Machine-learning estimates, not calculations

Calculations on TiC (110) covered by Ir (001) with ML-estimated r²SCAN+rVV10 (remark: this method has passed no lab check, and failed one on pairs that react) yield an interfacial work of separation of 5.67 J/m^2. With ML-estimated r²SCAN+rVV10, we obtain for R-3m PtTe(0001) on Fd-3m ScNi2(100) an interfacial work of separation of 2.18 J/m^2. Calculations on Pm-3m LiTl(100) on P41212 SiO2(001) with ML-estimated r²SCAN+rVV10 (remark: this method failed a lab check: work of separation) yield an interfacial work of separation of 2.26 J/m^2. Calculations on Pna21 MgGeN2(100) on R-3m CsICl2(01-12) with ML-estimated r²SCAN+rVV10 yield an interfacial work of separation of 0.49 J/m^2.